Estimated by a model fitted to DFT

formula & space group & case & method & remark & result \\
\hline
monoclinic ZrO2 & P21/c & single I atom replacing O paired with the Be_Zr substitutional defect at nearest-neighbour distance & surrogate HSE06 & shallow levels aren't counted & thermodynamic +3/+1 level above the valence band 0.84 eV \\
beta-Ga2O3 & - & La substituting for Ga immediately neighbouring the O vacancy & ML-predicted HSE06 & shallow levels aren't counted & energy of the +2/0 transition above the valence band top 3.02 eV \\